ML-r2SCAN with hybrid band edges gives Ca0.8Si0.2O1.2 in contact with GaAs (remark: a learned potential made the glass; this method failed a lab check) an electron tunneling barrier of 1.94 eV.
ML-HSE06 gives amorphous S62Al38 oxynitride with 23% N (remark: a learned potential made the glass) an estimated E_gap (incl. tail states) of 4.47 eV.
ML-r²SCAN predicts that CRuOsSi in No. 143 has an estimated electronic band gap of 0.00 eV.
ML-revTPSS predicts that Fe6Ga2Ge in Pnnm has an E_f of -0.08 eV per atom.
ML-HSE06 + spin-orbit coupling gives the interface of AlSb0.375As0.625 with In0.625Al0.1875Ga0.1875As, strained to InP (001) (remark: this method failed a lab check) a conduction band step from the first layer to the second layer of -0.68 eV.
ML-r2SCAN with HSE06 band edges gives a Se substitutional on Br in ordered DyOI0.5Br0.5 in No. 99 (remark: further charges may be stable; 4f levels left out) a charge-state transition level (+/0) referenced to the VBM of 0.73 eV.
ML-r2SCAN+U gives the (001) BaSrYWO6 surface in No. 3 (from the bulk band edges) an ionization potential (IP) of 2.31 eV.
ML-r²SCAN gives ordered Ta0.5Nb0.5IrSn in No. 6 a me* of 0.33 m_e.
ML-r²SCAN gives amorphous Ge75Mg16Al9 oxide (remark: a learned potential made the glass) a ΔE_form of -2.29 eV per atom.
ML-r2SCAN with HSE06 band edges predicts that a native Pr interstitial in bixbyite-type Pr2O3 (remark: further charges may be stable; 4f levels left out) has a charge-state transition level (+/0) referenced to the VBM of 4.39 eV.
ML-r2SCAN+U and HSE06 predicts that ScCrF5 in No. 14 has a static dielectric constant of 6.7.
ML-r²SCAN predicts that PbCu2F8 in No. 5 has a hole effective mass mp* of 9.4 m_e.
ML-HSE06 predicts that amorphous Si72Mg23Ti5 oxynitride with 23% N (remark: a learned potential made the glass) has an estimated E_gap (incl. tail states) of 3.65 eV.
ML-r²SCAN gives Zr3Sc2Ti2MoN8 in No. 191 an E_f of -1.78 eV per atom.
ML-r²SCAN predicts that CuMgBi4S8 in No. 160 has an estimated electronic band gap of 0.00 eV.
ML-HSE06 + spin-orbit coupling gives the interface of MgS with AlP, strained to In0.0625Ga0.9375As (001) (remark: this method failed a lab check) a conduction band step from the first layer to the second layer of -0.69 eV.
ML-HSE06 gives CsRb2KV2O7 in No. 12 an estimated electronic band gap of 5.16 eV.
ML-r²SCAN predicts that LaB6 on AlGaN2 (0001) has an interfacial energy σ of 1.69 J/m2.
ML-r2SCAN+U and HSE06 predicts that FeGaF6 in No. 148 has an electronic part of the relative permittivity (εel) of 2.34.
ML-r²SCAN predicts that SmNb26V27 in No. 164 (remark: 4f levels left out) has an estimated electronic band gap of 0.00 eV.
ML-r²SCAN gives Y9Sc19Ga3Cu4Tc2 in C2/m a Drude plasma frequency of 1.32 eV.
ML-HSE06 + spin-orbit coupling predicts that the interface of GaSb0.625As0.375 with Hg0.125Zn0.875S0.375Te0.625, strained to GaSb (001) (remark: this method failed a lab check) has a valence band step from the second layer to the first layer of 0.65 eV.
ML-HSE06 + spin-orbit coupling gives Ge/Al0.625Ga0.375As on GaAs(001) (remark: this method failed a lab check) a valence band step from the second layer to the first layer of 0.98 eV.
ML-r2SCAN+rVV10 with HSE06 band edges predicts that a monoclinic Pd5B2 (11-1) contact to rhombohedral Sr3P2O8 (0001) (remark: this method failed a lab check) has a ΦBn of 4.47 eV.